Estimated by a model fitted to DFT

GeO$_2$(100) [P4$_2$/mnm]/BaCeO$_3$(010) [Pnma] by surrogate r2SCAN+rVV10 -> ideal work of separation (W$_{sep}$) 1.14 J m-2
AgMg(110)/AlN(10$\bar{1}$0) stack by surrogate r2SCAN+rVV10 (remark: this method failed its lab check) -> separation work 1.76 J m-2
I4/mmm Y2BiO2(001) on R-3m PtTe(0001) by surrogate r2SCAN+rVV10 -> ideal work of separation (W$_{sep}$) 2.04 J m-2
FeB(110) [Pnma]/SrCN$_2$(11$\bar{2}$0) [R$\bar{3}$m] by surrogate r2SCAN+rVV10 (remark: this method failed a lab check: work of separation) -> ideal work of separation (W$_{sep}$) 0.84 J m-2
I4/mcm Mo5Si3(110) on P63/mmc Er(0001) by surrogate r2SCAN+rVV10 -> ideal work of separation (W$_{sep}$) 3.62 J m-2
I4/mmm TiAl3(001) on Pm-3m HoRh(100) by surrogate r2SCAN+rVV10 -> ideal work of separation (W$_{sep}$) 4.31 J m-2
P63/mmc Mg(0001) on P4/mmm TaRu(101) by surrogate r2SCAN+rVV10 -> ideal work of separation (W$_{sep}$) 2.63 J m-2
FeNi$_3$(100) [Pm$\bar{3}$m]/BaPd(010) [Cmcm] by surrogate r2SCAN+rVV10 -> ideal work of separation (W$_{sep}$) 1.82 J m-2
SrPd$_2$(100) [Fd$\bar{3}$m]/CuInTe$_2$(001) [I$\bar{4}$2d] by surrogate r2SCAN+rVV10 (remark: this method failed a lab check: work of separation) -> ideal work of separation (W$_{sep}$) 2.1 J m-2
Ca$_2$AsI(10$\bar{1}$4) [R$\bar{3}$m]/C(110) [Fd$\bar{3}$m] by surrogate r2SCAN+rVV10 -> ideal work of separation (W$_{sep}$) 1.32 J m-2
In(001) [I4/mmm]/Au(100) [Fm$\bar{3}$m] by surrogate r2SCAN+rVV10 -> ideal work of separation (W$_{sep}$) 2.04 J m-2
BaNiF$_6$(11$\bar{2}$0) [R$\bar{3}$m]/InN(0001)B [P6$_3$mc] by surrogate r2SCAN+rVV10 -> ideal work of separation (W$_{sep}$) 1.66 J m-2
CoSn$_2$(101) [I4/mcm]/Cu$_6$Sn$_5$(110) [C2/c] by surrogate r2SCAN+rVV10 -> ideal work of separation (W$_{sep}$) 1.48 J m-2
WTe$_2$(001) [Pmn2$_1$]/PtSi(100) [Pnma] by surrogate r2SCAN+rVV10 -> ideal work of separation (W$_{sep}$) 0.72 J m-2
Mo(110) [Im$\bar{3}$m]/Cu(100) [Fm$\bar{3}$m] by surrogate r2SCAN+rVV10 -> ideal work of separation (W$_{sep}$) 4.29 J m-2
R-3m RbNdSe2(0001) on F-43m GaSb(111)A by surrogate r2SCAN+rVV10 -> ideal work of separation (W$_{sep}$) 0.33 J m-2
Cr(110)/AlN(11$\bar{2}$0) stack by surrogate r2SCAN+rVV10 (remark: this method failed its lab check) -> separation work 2.6 J m-2
LaMg$_3$(111) [Fm$\bar{3}$m]/CaZn$_2$As$_2$(0001) [P$\bar{3}$m1] by surrogate r2SCAN+rVV10 (remark: this method failed a lab check: work of separation) -> ideal work of separation (W$_{sep}$) 1.73 J m-2
Cd(0001)/Y-terminated YB$_2$(0001) stack by surrogate r2SCAN+rVV10 (remark: this method has passed no lab check, and failed one on pairs that react) -> separation work 1.74 J m-2
I-42d AgGaS2(103) on Fd-3m Mg2GeO4(111) by surrogate r2SCAN+rVV10 -> ideal work of separation (W$_{sep}$) 1.59 J m-2
NbAs(001) [I4$_1$md]/V$_3$B$_2$(110) [P4/mbm] by surrogate r2SCAN+rVV10 -> ideal work of separation (W$_{sep}$) 4.71 J m-2
Cd(0001) [P6$_3$/mmc]/BiVO$_4$(110) [C2/c] by surrogate r2SCAN+rVV10 (remark: this method failed a lab check: work of separation) -> ideal work of separation (W$_{sep}$) 0.6 J m-2
P63/mmc RhTe(10-10) on Pm-3m KZnF3(110) by surrogate r2SCAN+rVV10 (remark: this method failed a lab check: work of separation) -> ideal work of separation (W$_{sep}$) 0.39 J m-2
NiTe$_2$(0001) [P$\bar{3}$m1]/CoSn(10$\bar{1}$0) [P6/mmm] by surrogate r2SCAN+rVV10 -> ideal work of separation (W$_{sep}$) 1.48 J m-2
Ba$_2$ZnN$_2$(101) [I4/mmm]/AgInSe$_2$(101) [I$\bar{4}$2d] by surrogate r2SCAN+rVV10 -> ideal work of separation (W$_{sep}$) 1.05 J m-2
Au(100) [Fm$\bar{3}$m]/MgSiAs$_2$(101) [I$\bar{4}$2d] by surrogate r2SCAN+rVV10 (remark: this method failed a lab check: work of separation) -> ideal work of separation (W$_{sep}$) 1.67 J m-2
NbAs(001) [I4$_1$md]/BeTe(110) [F$\bar{4}$3m] by surrogate r2SCAN+rVV10 (remark: this method failed a lab check: work of separation) -> ideal work of separation (W$_{sep}$) 1.79 J m-2
LiI(100) [Fm$\bar{3}$m]/AgGaS$_2$(101) [I$\bar{4}$2d] by surrogate r2SCAN+rVV10 -> ideal work of separation (W$_{sep}$) 0.34 J m-2
I-4 Zr3Te(101) on Cmcm InVO4(010) by surrogate r2SCAN+rVV10 (remark: this method failed a lab check: work of separation) -> ideal work of separation (W$_{sep}$) 3.21 J m-2
TiRe(110) [Pm$\bar{3}$m]/BaMoO$_3$(100) [Pm$\bar{3}$m] by surrogate r2SCAN+rVV10 -> ideal work of separation (W$_{sep}$) 3.36 J m-2
WSi$_2$(001) [I4/mmm]/IrO$_2$(101) [P4$_2$/mnm] by surrogate r2SCAN+rVV10 -> ideal work of separation (W$_{sep}$) 3.86 J m-2
CaCd$_2$P$_2$(0001) [P$\bar{3}$m1]/Sc$_2$Si$_2$O$_7$(110) [C2/m] by surrogate r2SCAN+rVV10 -> ideal work of separation (W$_{sep}$) 0.6 J m-2